Estimated by a model fitted to DFT

At the surrogate r2SCAN+rVV10 level, a PdCoO2(0001) (R-3m)/LaRh(001) (Cmcm) stack shows a work of separation per unit area of 4.1 J m⁻².

At the surrogate r2SCAN+rVV10 level, a PaIr3(100) (Pm-3m)/La2O3(0001) (P-3m1) stack (remark: this method failed a lab check: work of separation) shows a work of separation per unit area of 1.8 J m⁻².

According to surrogate r2SCAN+rVV10, Fm-3m CaO(100) on Fddd RuAl2(111) has a work of separation per unit area of 1.3 J m⁻².

At the surrogate r2SCAN+rVV10 level, P63/mmc Lu(10-10) on P63/mmc C(0001) shows a work of separation per unit area of 1.1 J m⁻².

At the surrogate r2SCAN+rVV10 level, an YScO3(110) (Pnma)/B6O(0001) (R-3m) stack shows a work of separation per unit area of 3 J m⁻².

According to surrogate r2SCAN+rVV10, a Ca(100) (Fm-3m)/Ba2MgWO6(100) (Fm-3m) stack (remark: this method failed a lab check: work of separation) has a work of separation per unit area of 2.5 J m⁻².

According to surrogate r2SCAN+rVV10, I41md NbAs(103) on R-3c Ni3C(11-23) has a work of separation per unit area of 3.1 J m⁻².

At the surrogate r2SCAN+rVV10 level, a Ti6O(10-10) (P-31c)/YAlO3(110) (Pnma) stack (remark: this method failed a lab check: work of separation) shows a work of separation per unit area of 2.6 J m⁻².

At the surrogate r2SCAN+rVV10 level, Fd-3m Si(100) on Pnma La2TiO5(100) shows a work of separation per unit area of 2.2 J m⁻².

At the surrogate r2SCAN+rVV10 level, R-3m Y2C(0001) on P63/mmc Hf2S(0001) shows a work of separation per unit area of 3.2 J m⁻².

At the surrogate r2SCAN+rVV10 level, Pt(001) on AlN(10−10) (wurtzite structure) (remark: this method failed its lab check) shows an interface separation energy of 3 J m⁻².

According to surrogate r2SCAN+rVV10, a SnO(001) (P4/nmm)/YCuS2(101) (Pnma) stack has a work of separation per unit area of 0.5 J m⁻².

At the surrogate r2SCAN+rVV10 level, a BaSi2O5(100) (Pnma)/Bi4Te3(10-14) (R-3m) stack shows a work of separation per unit area of 0.3 J m⁻².

At the surrogate r2SCAN+rVV10 level, a Ti2Se(100) (Pnnm)/TiN(100) (Fm-3m) stack shows a work of separation per unit area of 1.8 J m⁻².

At the surrogate r2SCAN+rVV10 level, a Nb3Pt(100) (Pm-3n)/Nb3Al2C(100) (P4132) stack shows a work of separation per unit area of 4.9 J m⁻².

According to surrogate r2SCAN+rVV10, a BaF2(110) (Fm-3m)/NaMgF3(001) (Pnma) stack has a work of separation per unit area of 0.5 J m⁻².